Machine-learning estimates, not calculations

Q: What does ML-HSE06 give for the first-neighbour pair formed by the Na_Al substitutional defect and H at an interstitial site in θ-Al2O3?
A: The binding energy (positive if they attract) (between neutral defects) is 5.59 eV.

Task: estimate the ML-predicted HSE06 result for an O vacancy beside Mo at a Ga site in beta-Ga2O3 in C2/m.
Answer: charge-conserving binding energy for Mo_Ga(0) + v_O(+2) → Mo_Ga–v_O(+2) 0.27 eV

Q: What does surrogate HSE06 give for the Nb_Hf-Y_Hf complex in HfO2 in Pca21?
A: The binding energy for all-neutral constituents is 3.51 eV.

Q: What does ML-estimated HSE06 give for the O_Si-O_i pair in silicon?
A: The binding energy (positive if they attract) (O_Si(+1) + O_i(0) → O_Si–O_i(+1)) is 1.1 eV.

Task: estimate the ML-HSE06 result for a nearest-neighbor pair of interstitial Cr and As at a Si site in 4H-SiC.
Answer: stabilization energy of the pair in As_Si(+1) + Cr_i(+1) → As_Si–Cr_i(+2) -0.43 eV